Properties predicted by machine learning for real and hypothetical materials:

## HfIr4Pd11V4 (P-4, #81)
ML-DFT-r2SCAN results
CIE L*: 83.7

## Cu4Mg4Y3 (Immm, #71)
ML-DFT-r2SCAN results
CIE L*: 84.9

## AgGa2RhSc4 (R-3m, #166)
ML-DFT-r2SCAN results
CIE L*: 71.2

## FeIn4 (Im-3m, #229)
ML-DFT-r2SCAN results
CIE L*: 83.7

## CuHgNbS2Zr (Cmcm, #63)
ML-r2SCAN+rVV10 results
CIE L*: 74.9

## CoMoTiV (F-43m, #216)
ML-DFT-r2SCAN results
CIE L*: 83.6

## CuLa3Mg3Pt2 (P-62m, #189)
ML-DFT-r2SCAN results
CIE L*: 81.7

## Al6HfLa2 (P6/mmm, #191)
ML-DFT-r2SCAN results
CIE L*: 78.0